Machine-learning estimates, not calculations

crystal & method & remark & result \\
\hline
tetragonal Mn$_{2}$Au(110) with a tetragonal YB$_{4}$(100) overlayer & estimated r2SCAN+rVV10 & - & ideal work of separation (W$_{sep}$) 2.14 J m⁻² \\
zinc-blende ZnTe(100) with an A15 Cr$_{3}$Si(100) overlayer & estimated r2SCAN+rVV10 & this method failed a lab check: work of separation & ideal work of separation (W$_{sep}$) 1.98 J m⁻² \\
TaN(11$\bar{2}$0) [P$\bar{6}$2m] with a cubic SrHg(100) overlayer & estimated r2SCAN+rVV10 & - & ideal work of separation (W$_{sep}$) 2.37 J m⁻² \\
orthorhombic ZnGeN$_{2}$(010) with a C40 TaGe$_{2}$(0001) overlayer & estimated r2SCAN+rVV10 & this method failed a lab check: work of separation & ideal work of separation (W$_{sep}$) 2.31 J m⁻² \\
R-3m PtCoO2(0001) on R-3 CaPtF6(01-12) & estimated r2SCAN+rVV10 & this method failed a lab check: work of separation & ideal work of separation (W$_{sep}$) 1.82 J m⁻² \\
cubic SrHg(110) with a hexagonal Nb$_{2}$GaC(10$\bar{1}$0) overlayer & estimated r2SCAN+rVV10 & - & ideal work of separation (W$_{sep}$) 1.5 J m⁻² \\
WC-type MoP(10$\bar{1}$1) with a cubic FeNi$_{3}$(111) overlayer & estimated r2SCAN+rVV10 & - & ideal work of separation (W$_{sep}$) 4.23 J m⁻² \\
orthorhombic AlGaN$_{2}$(110) [wurtzite (10-10)] with a C15 NdMg$_{2}$(111) overlayer & estimated r2SCAN+rVV10 & this method failed a lab check: work of separation & ideal work of separation (W$_{sep}$) 2.62 J m⁻² \\
fcc Pt(111) with a hexagonal Ho(10$\bar{1}$1) overlayer & estimated r2SCAN+rVV10 & - & ideal work of separation (W$_{sep}$) 5 J m⁻² \\
Fm-3m Ir(111) on P4/nmm CuMnAs(001) & estimated r2SCAN+rVV10 & - & ideal work of separation (W$_{sep}$) 4.44 J m⁻² \\
α-V$_{3}$S(110) with an orthorhombic PtSi(011) overlayer & estimated r2SCAN+rVV10 & - & ideal work of separation (W$_{sep}$) 2.86 J m⁻² \\
trigonal SiO$_{2}$(10$\bar{1}$0) with a bcc Nb(111) overlayer & estimated r2SCAN+rVV10 & this method failed a lab check: work of separation & ideal work of separation (W$_{sep}$) 3 J m⁻² \\
rhombohedral SrSn$_{2}$As$_{2}$(0001) with a cubic Nb$_{3}$Pt(100) overlayer & estimated r2SCAN+rVV10 & - & ideal work of separation (W$_{sep}$) 2.17 J m⁻² \\
monoclinic Pt$_{3}$Si(110) with a face-centered cubic Ag(100) overlayer & estimated r2SCAN+rVV10 & - & ideal work of separation (W$_{sep}$) 2.7 J m⁻² \\
I4/mmm Ca4Bi2O(001) on P-3m1 Pr2O3(0001) & estimated r2SCAN+rVV10 & - & ideal work of separation (W$_{sep}$) 0.83 J m⁻² \\
tetragonal Li$_{2}$CN$_{2}$(101) with an orthorhombic Pd$_{7}$Se$_{4}$(010) overlayer & estimated r2SCAN+rVV10 & this method failed a lab check: work of separation & ideal work of separation (W$_{sep}$) 0.56 J m⁻² \\
Pm-3m ScPd3(100) on Fd-3m HfW2(111) & estimated r2SCAN+rVV10 & - & ideal work of separation (W$_{sep}$) 4.75 J m⁻² \\
rhombohedral Al$_{4}$C$_{3}$(0001) with a wolframite-type NiWO$_{4}$(120) overlayer & estimated r2SCAN+rVV10 & - & ideal work of separation (W$_{sep}$) 1.21 J m⁻² \\
orthorhombic RuGa$_{2}$(111) with a cubic TiC(100) overlayer & estimated r2SCAN+rVV10 & this method failed a lab check: work of separation & ideal work of separation (W$_{sep}$) 2.03 J m⁻² \\
orthorhombic TlF(100) with a hexagonal BN(0001) overlayer & estimated r2SCAN+rVV10 & - & ideal work of separation (W$_{sep}$) 0.3 J m⁻² \\
cubic NaF(100) with a trigonal SrMg$_{2}$As$_{2}$(0001) overlayer & estimated r2SCAN+rVV10 & - & ideal work of separation (W$_{sep}$) 0.53 J m⁻² \\
Cmcm LaRh(010) on Fm-3m Rb2TeCl6(110) & estimated r2SCAN+rVV10 & this method failed a lab check: work of separation & ideal work of separation (W$_{sep}$) 1.78 J m⁻² \\
α-Cr$_{2}$O$_{3}$(01$\bar{1}$2) with an antifluorite K$_{2}$S(110) overlayer & estimated r2SCAN+rVV10 & - & ideal work of separation (W$_{sep}$) 0.89 J m⁻² \\
Cmcm YSi(010) on Fd-3m Si(100) & estimated r2SCAN+rVV10 & this method failed a lab check: work of separation & ideal work of separation (W$_{sep}$) 1.91 J m⁻² \\
cubic BaSnO$_{3}$(110) with a cubic Ti$_{2}$C(100) overlayer & estimated r2SCAN+rVV10 & this method failed a lab check: work of separation & ideal work of separation (W$_{sep}$) 4.25 J m⁻² \\
cubic RhSi(110) with a cubic ZrIr$_{3}$(110) overlayer & estimated r2SCAN+rVV10 & - & ideal work of separation (W$_{sep}$) 4.61 J m⁻² \\
AuCu3-type TmIn$_{3}$(100) with a hexagonal HfB$_{2}$(0001) overlayer & estimated r2SCAN+rVV10 & - & ideal work of separation (W$_{sep}$) 3.51 J m⁻² \\
monoclinic MgWO$_{4}$(110) with a fcc Pb(100) overlayer & estimated r2SCAN+rVV10 & this method failed a lab check: work of separation & ideal work of separation (W$_{sep}$) 0.39 J m⁻² \\
rhombohedral BaNiF$_{6}$(11$\bar{2}$0) with a tetragonal Sn(100) overlayer & estimated r2SCAN+rVV10 & this method failed a lab check: work of separation & ideal work of separation (W$_{sep}$) 1.32 J m⁻² \\
Pm-3m BaSnO3(100) on F-43m InP(110) & estimated r2SCAN+rVV10 & - & ideal work of separation (W$_{sep}$) 1.07 J m⁻² \\
Mg(0001) on Si3N4(0001) (α-silicon nitride structure) & estimated r2SCAN+rVV10 & this method failed its lab check & separation work 1.69 J m⁻² \\
Nb(110)–MgWO$_{4}$($\bar{1}$11) interface & estimated r2SCAN+rVV10 & this method failed a lab check: a work of adhesion's change between two substrates & separation work 2.12 J m⁻² \\